Estimated by a model fitted to DFT

With ML-r²SCAN+rVV10, we obtain for F-43m InP(100) on Fd-3m CoAl2O4(100) a work of separation of 2.2 J/m².
Calculations on Mo2C (101) on a Tm (0001) substrate with ML-r²SCAN+rVV10 yield a work of separation of 4.06 J/m².
With ML-r²SCAN+rVV10, we obtain for Fe3Al (100) on a Ca2Nb2O7 (110) substrate (remark: this method failed a lab check: work of separation) a work of separation of 1.22 J/m².
Calculations on Bi2Ir2O7 (111) on a NbSb2 (10-1) substrate with ML-r²SCAN+rVV10 yield a work of separation of 1.2 J/m².
Calculations on TiSi2 (010) (Fddd) on a hexagonal MoS2 (0001) substrate with ML-r²SCAN+rVV10 (remark: this method failed a lab check: work of separation) yield a work of separation of 0.5 J/m².
Calculations on Ru2Si (001) on an In (001) substrate with ML-r²SCAN+rVV10 yield a work of separation of 2.42 J/m².
With ML-r²SCAN+rVV10, we obtain for P6/mmm NdGa2(0001) on I41/amd Sn(110) a work of separation of 2.09 J/m².
Calculations on RbSmS2 (0001) on a CaSe (100) substrate with ML-r²SCAN+rVV10 yield a work of separation of 0.18 J/m².
Calculations on the ZrSi (111) (FeB type)/Ni (111) interface with ML-r²SCAN+rVV10 (remark: this method has passed no lab check, and failed one on pairs that react) yield a work of separation of 3.78 J/m².
With ML-r²SCAN+rVV10, we obtain for α-W (110) on a BaB2O4 (11-20) substrate (remark: this method failed a lab check: work of separation) a work of separation of 1.07 J/m².
With ML-r²SCAN+rVV10, we obtain for the Ti-ended CaTiO3 (010) (orthorhombic perovskite type)/AgMg (110) interface (remark: this method failed a lab check: a work of adhesion's change between two substrates) a work of separation of 1.24 J/m².
Calculations on TaGe2 (0001) on a Ge2Sb2Te5 (0001) substrate with ML-r²SCAN+rVV10 (remark: this method failed a lab check: work of separation) yield a work of separation of 1.06 J/m².
With ML-r²SCAN+rVV10, we obtain for CuS (0001) on a SnO2 (110) substrate (remark: this method failed a lab check: work of separation) a work of separation of 1.04 J/m².
Calculations on Fm-3m Cu(110) on P2/c GdTaO4(010) with ML-r²SCAN+rVV10 (remark: this method failed a lab check: work of separation) yield a work of separation of 1.07 J/m².
Calculations on Pt (110) on an Au (100) substrate with ML-r²SCAN+rVV10 yield a work of separation of 2.98 J/m².
With ML-r²SCAN+rVV10, we obtain for YPt3 (110) on a CdGeAs2 (110) substrate (remark: this method failed a lab check: work of separation) a work of separation of 3.05 J/m².